Values estimated by a neural network for possibly hypothetical materials.

ML-r²SCAN and r²SCAN+rVV10 gives orthorhombic CsYZnO3 (Cmcm, #63) a total (electronic + ionic) dielectric constant of 11.8.

ML-r²SCAN and r²SCAN+rVV10 predicts that orthorhombic CsAgO (Cmcm, #63) has a total (electronic + ionic) dielectric constant of 7.3.

ML-r²SCAN predicts that monoclinic ordered Cs1.5K0.5CdPb (Pm, #6) has a total (electronic + ionic) dielectric constant of 15.1.

ML-r²SCAN gives MgGeWO6 (P-31c) a total (electronic + ionic) dielectric constant of 19.6.

ML-r²SCAN predicts that orthorhombic CaYO(BO3) (Pnma, #62) has a total (electronic + ionic) dielectric constant of 9.8.

ML-r²SCAN gives rhombohedral Sb2AsPO10 (R3, #146) a total (electronic + ionic) dielectric constant of 8.7.

ML-r²SCAN+U and HSE06 gives monoclinic MnIn2Cl2F2 (C2/m, #12) a total (electronic + ionic) dielectric constant of 21.2.

ML-r²SCAN+U and HSE06 gives Ba3Sr3Gd2Cr2O12 (R32) a total (electronic + ionic) dielectric constant of 19.1.

ML-r²SCAN gives SbN2 (P43212) a total (electronic + ionic) dielectric constant of 17.1.

ML-r²SCAN gives triclinic LiMg2YSe4 (P1, #1) a total (electronic + ionic) dielectric constant of 14.8.

ML-B3LYP predicts that triclinic Sr5Cu6As6S11 (P-1, #2) has a total (electronic + ionic) dielectric constant of 12.6.

ML-r²SCAN+U, with HSE06's ε∞ predicts that orthorhombic ZnNiTiO4 (Imma, #74) has a total (electronic + ionic) dielectric constant of 38.0.

ML-r²SCAN0 predicts that hexagonal lithium peroxide (P-62m, #189) has a total (electronic + ionic) dielectric constant of 7.5.

ML-r²SCAN and r²SCAN+rVV10 predicts that monoclinic PbSnS2 (P21/c, #14) has a total (electronic + ionic) dielectric constant of 37.8.

ML-r²SCAN predicts that monoclinic ordered BeSiAs0.5P1.5 (C2, #5) has a total (electronic + ionic) dielectric constant of 10.1.

ML-r²SCAN gives monoclinic Sm2SeCl4 (C2/c, #15) a total (electronic + ionic) dielectric constant of 12.8.

ML-r²SCAN gives monoclinic Ca2AlGeP (P21/m, #11) a total (electronic + ionic) dielectric constant of 22.0.

ML-r²SCAN+U and HSE06 predicts that Ra2U3O11 (Cm) has a total (electronic + ionic) dielectric constant of 16.8.

ML-r²SCAN and PBEsol+U gives rhombohedral Na3Cr3TiS8 (R-3m, #166) a total (electronic + ionic) dielectric constant of 17.8.

ML-r²SCAN and HSE06 predicts that orthorhombic Sr3Cu2O5 (Immm, #71) has a total (electronic + ionic) dielectric constant of 12.2.

ML-r²SCAN and r²SCAN+rVV10 predicts that KLaSe2 (R-3m) has a total (electronic + ionic) dielectric constant of 11.6.

ML-r²SCAN and HSE06 predicts that trigonal KYP2S7 (P3121, #152) has a total (electronic + ionic) dielectric constant of 8.0.

ML-r²SCANh predicts that monoclinic Rb6Zn5Te4S4O12 (C2/m, #12) has a total (electronic + ionic) dielectric constant of 7.6.

ML-r²SCAN+rVV10 gives rhombohedral Li2BaCa2Ge2Te4Se2 (R-3m, #166) a total (electronic + ionic) dielectric constant of 51.9.